ML estimates for known or invented materials (not calculations)

Calculations on the (001) facet of H23C21S3N13O7 (space group #2) (from the bulk band edges) with ML-r2SCAN yield an ionization potential of 5.73 eV.